A fitted model's guesses (not simulated directly).

RuB2 on top of AlGaN2 (000-1) by ML-r2SCAN with HSE06 band edges (remark: this method failed a lab check) → n-type barrier height 1.23 eV
As8S9 (No. 166) by ML-r2SCAN+rVV10 → elastic shear modulus 14.3 GPa
Al2MgSe4 (No. 12), migration of the magnesium vacancy, ion charge: 2, path: the easiest by ML-r2SCAN+rVV10 on a learned potential's paths → diffusion barrier 0.83 eV
Zr3PbO2(112) surface (No. 115) by an ML model of the study of adsorption in HSE06+D4 (starting from r2SCAN's structures) → oxygen adsorption energy E_ads at the HSE06-D4 level -2.64 eV
SnCa4O5(010) surface (No. 14), from the bulk band edges by ML-HSE06 → ionization potential (IP) 3.79 eV
melt-quenched amorphous As–Te (63 at.% As and 37 at.% Te) by ML-r2SCAN+D3 (remark: a learned potential made the glass) → formation energy 0.12 eV/atom
bcc niobium, Cu in dilute solid solution by ML-r2SCAN → solution enthalpy referenced to the pure solute element 0.46 eV
Zr3Hf4N8(110) surface (No. 12) by ML-r2SCAN → ΔE_CH3* (r2SCAN) 0.03 eV